Estimates from a network trained on simulations for real and hypothetical materials (not calculations)

We ran ML-r²SCAN+rVV10 on InSiS3 [C2/m] and found that its bulk modulus K is 32.5 GPa.